Surrogate-model predictions

Calculations on a vacancy of Al next to interstitial Na in α-Al2O3 in R-3c with ML-predicted HSE yield an E_b for (v_Al–Naᵢ)⁻² from v_Al⁻³ + Naᵢ⁺¹ (energy released on pairing) of 2.83 eV. With surrogate r²SCAN, we obtain for Cu migration by the vacancy mechanism in HfO2 in P21/c (monoclinic, on Hf's site, paired with a vacancy of Hf, charge -6) a migration barrier of 2.43 eV. Calculations on Mg_Si-Ge_C in beta-silicon carbide with surrogate HSE (remark: shallow levels aren't counted) yield a transition level ε(+2/+1) measured from the VBM of 0.28 eV.